* olivine-type Mg2SiSe4, Li(Mg) center, at the defect's most favorable μ limit: ML-r²SCAN with HSE06 band edges (remark: further charges may be stable) E_form (E_F at midgap) -0.25 eV
* Na2PaOsBr11 (P212121): ML-r²SCAN and r²SCAN+rVV10 static dielectric constant 7.0
* SrSiO3 (Pnma), (001) surface: ML-r2SCAN E_vac − E_VBM 5.67 eV
* glassy Si0.5Y0.22La0.22Ti0.06O1.063N0.478: ML-HSE06 (remark: a learned potential made the glass) estimated band gap E_g including band-tail states 3.79 eV
* Ca3Rh4Ga4 (I-43m, cubic): ML-r2SCAN elastic shear modulus 36.7 GPa
* ZnMoP5Pt3 (Imm2, orthorhombic): ML-r2SCAN estimated band-gap energy 0.00 eV
* amorphous Ge23As12Sb9Te56: ML-r²SCAN+rVV10 (remark: a learned potential made the glass) density ρ 5.46 g/cm3
* ZrSb2O2 (I4/mmm, tetragonal): ML-r2SCAN bulk modulus B 71 GPa
* AuRh2Te2 (C2/c): ML-r²SCAN+rVV10 ΔE_f -0.20 eV atom⁻¹
* nitrogen in cobalt at 500 K: ML-r2SCAN grain-boundary segregation free energy ΔG_seg -0.66 eV
* BaYbAsAu (P-62m, hexagonal): ML-r²SCAN+rVV10 ΔE_f -1.17 eV atom⁻¹
* Cr6GaAs (R-3): ML-r²SCAN+D4 elastic shear modulus 73 GPa
* ordered In0.5Al0.5Sb0.125As0.875 (P222_1, orthorhombic), H(i) center: an ML model of the study of a defect (r²SCAN+rVV10, against HSE06's band edges) (remark: further charges may be stable) ΔH_f of the defect at E_F = E_VBM + E_g/2 in its most favorable growth limit 1.78 eV
* Sc6Nb5Te2Se5 (I4/m, tetragonal): ML-r2SCAN (remark: without LO-TO splitting) highest-frequency Γ mode without LO–TO splitting 285 cm^-1
* MgNb2O6(110) [Pbcn] with a BaTe(100) [Fm-3m] overlayer: ML-r²SCAN+rVV10 with HSE06 band edges VBO (BaTe − MgNb2O6) 3.35 eV
* ScRu/Si(111): ML-r²SCAN with HSE06 band edges (remark: this method failed a lab check) n-type barrier height 0.31 eV